Machine-learning estimates, not calculations

Calculations on C in place of one Se atom paired with an extra, interstitial H atom in zinc-blende ZnSe with ML-predicted HSE06 yield an energy released by the reaction C_Se(-2) + H_i(+1) → C_Se–H_i(-1) of 2.47 eV.
Calculations on interstitial S diffusion in CaF2 (space group Fm-3m) (fluorite-type, charge -2) with ML-estimated r2SCAN yield a migration barrier of 1.04 eV.
Calculations on calcium replacing a tungsten atom paired with substitutional titanium on the tungsten sublattice in 2H-WS2 with ML-estimated HSE06 (remark: shallow levels aren't counted) yield a CBM-referenced depth of ε(0/-1) of 1.31 eV.
Calculations on migration of interstitial W in ZnTe (space group F-43m) (zinc-blende, charge +1) with estimated r2SCAN yield a hopping barrier for long-range diffusion of 1.19 eV.
With ML-estimated HSE06, we obtain for C substituting for B and a single Li interstitial on neighbouring sites in bulk hexagonal BN a binding energy (positive if they attract) (C_B(0) + Li_i(+1) → C_B–Li_i(+1)) of 0.25 eV.
With ML-HSE06, we obtain for a nearest-neighbor pair of Sr in place of one Ga atom and substitutional B on the Ga sublattice in wurtzite GaN (space group P63mc) a binding energy of the complex formed via B_Ga(0) + Sr_Ga(+1) → B_Ga–Sr_Ga(+1) of 1.07 eV.
Calculations on fluorine replacing a nitrogen atom beside chlorine at a nitrogen site in orthorhombic Si2N2O with estimated HSE06 yield a charge-conserving binding energy for Cl_N(+2) + F_N(+2) → Cl_N–F_N(+4) of -1.68 eV.
With ML-estimated r2SCAN, we obtain for interstitial Fe [+2] in ZrO2 (monoclinic) a hopping barrier for long-range diffusion of 3.29 eV.
With estimated HSE06, we obtain for one W atom in place of a host Ge atom with the La-on-Ge substitution as its nearest neighbour in tetragonal GeO2 a binding energy of the neutral pair of 3.16 eV.
Calculations on C at a site normally held by O with Fe substituting for Ga as its nearest neighbour in β-Ga2O3 (space group C2/m) with estimated HSE06 (remark: shallow levels aren't counted) yield a transition level above valence band (-1/-2) of 4.17 eV.
Calculations on Sc on Si's site next to interstitial Cu in silicon with ML-estimated HSE06 yield an energy released by the reaction Sc_Si(0) + Cu_i(+1) → Sc_Si–Cu_i(+1) of 0.65 eV.
Calculations on Au replacing a C atom paired with B substituting for Si in 4H-SiC (space group P63mc) with ML-predicted HSE06 yield a binding energy of the +1 complex of 2.44 eV.